Surrogate-model predictions

In(101)–NaF(110) interface by ML-r2SCAN+rVV10 (remark: this method failed a lab check: a work of adhesion's change between two substrates) → work of separation 0.44 J/m²
Ni(111)–WO₂(111) interface by ML-r2SCAN+rVV10 (remark: this method has passed no lab check, and failed one on pairs that react) → work of separation 2.19 J/m²
Pm-3m ScRh₃(110)/Fm-3m Pb(110) by ML-r2SCAN+rVV10 → work of separation 2.87 J/m²
P-6m2 WC(10-10)/Cmm2 V₂MoO₈(010) by ML-r2SCAN+rVV10 (remark: this method failed a lab check: work of separation) → work of separation 1.31 J/m²
P63/mmc Ru(10-11) on I-42d CuGaSe2(101) by ML-r2SCAN+rVV10 (remark: this method failed a lab check: work of separation) → work of separation 2.32 J/m²
P6₃/mmc TaS₂(0001)/I4/mcm Ta₂B(001) by ML-r2SCAN+rVV10 → work of separation 2.78 J/m²
P-6m2 NbN(10-12)/P6₂22 NbSi₂(0001) by ML-r2SCAN+rVV10 → work of separation 3.65 J/m²
Cmcm ZrSi(111)/Pna2₁ ZnSiN₂(010) by ML-r2SCAN+rVV10 (remark: this method failed a lab check: work of separation) → work of separation 1.94 J/m²
C2/m Sr₂Ru₃O₁₀(100)/I4₁md TaP(001) by ML-r2SCAN+rVV10 → work of separation 4.02 J/m²
Fm-3m GeTe(100)/P-4m2 AlInP₂(112) [zincblende (110)] by ML-r2SCAN+rVV10 → work of separation 0.81 J/m²
P4/mmm TiAlN₂(001) [rock salt (100)]/C2/m Ni₃Sn₄(100) by ML-r2SCAN+rVV10 → work of separation 2.52 J/m²
P6/mmm TaB₂(10-11)/F-43m BeSe(110) by ML-r2SCAN+rVV10 (remark: this method failed a lab check: work of separation) → work of separation 0.72 J/m²
P6/mmm LaCu2(10-11) on Cmce Bi2TeO6(010) by ML-r2SCAN+rVV10 (remark: this method failed a lab check: work of separation) → work of separation 3.07 J/m²
Fm-3m HfB₁₂(110)/Fm-3m RbI(110) by ML-r2SCAN+rVV10 (remark: this method failed a lab check: work of separation) → work of separation 0.94 J/m²
CoAl(110)–corundum-type In₂O₃(01−12) interface by ML-r2SCAN+rVV10 (remark: this method failed a lab check: a work of adhesion's change between two substrates) → work of separation 2.12 J/m²
Fm-3m Co₂MnSi(111)/Pnnm FeSe₂(010) by ML-r2SCAN+rVV10 (remark: this method failed a lab check: work of separation) → work of separation 2.41 J/m²
Pm-3m TiRu(110) on Cmcm CaAg(111) by ML-r2SCAN+rVV10 → work of separation 2.38 J/m²
Fm-3m TaC(100)/P6₃/mmc Zr(0001) by ML-r2SCAN+rVV10 → work of separation 3.51 J/m²
P4/mmm FePt(101)/P6₃/mmc InSe(0001) by ML-r2SCAN+rVV10 (remark: this method failed a lab check: work of separation) → work of separation 0.7 J/m²
Fm-3m VH₂(111)/Pm-3n Nb₃Sn(111) by ML-r2SCAN+rVV10 → work of separation 2.72 J/m²
Pnma Ni₃B(010)/P6₃/mmc MoS₂(0001) by ML-r2SCAN+rVV10 (remark: this method failed a lab check: work of separation) → work of separation 1.76 J/m²
Pnma LaAsTe(001)/R-3m TlBiS₂(10-14) by ML-r2SCAN+rVV10 → work of separation 0.8 J/m²
R-3m MgAl₂Se₄(0001)/P6₃mc ZnO(0001)B by ML-r2SCAN+rVV10 → work of separation 0.4 J/m²
I4/mmm In(110)/Pm-3m TmMg(100) by ML-r2SCAN+rVV10 → work of separation 2.37 J/m²
P6/mmm SrPd5(10-10) on Pm-3m ZrRu(100) by ML-r2SCAN+rVV10 → work of separation 4.73 J/m²
Im-3m W(110)/C2/m Ta₂Te₃(20-1) by ML-r2SCAN+rVV10 → work of separation 1.44 J/m²
F-43m CdTe(110) on Cmce KO(110) by ML-r2SCAN+rVV10 → work of separation 0.83 J/m²
I4/mcm Ta₅Si₃(211)/Immm RbO(011) by ML-r2SCAN+rVV10 (remark: this method failed a lab check: work of separation) → work of separation 0.91 J/m²
Fm-3m ScSb(100)/I-42m Cu₂CdSiTe₄(001) by ML-r2SCAN+rVV10 (remark: this method failed a lab check: work of separation) → work of separation 1.08 J/m²
Mg(0001)–SnO₂(110) interface by ML-r2SCAN+rVV10 (remark: this method failed a lab check: a work of adhesion's change between two substrates) → work of separation 2.56 J/m²
I4/mmm Y₂BiO₂(001)/Pm-3m BaMoO₃(100) by ML-r2SCAN+rVV10 → work of separation 2.39 J/m²
Fm-3m CoSi₂(111)/P4/mmm CoPt(100) by ML-r2SCAN+rVV10 → work of separation 3.76 J/m²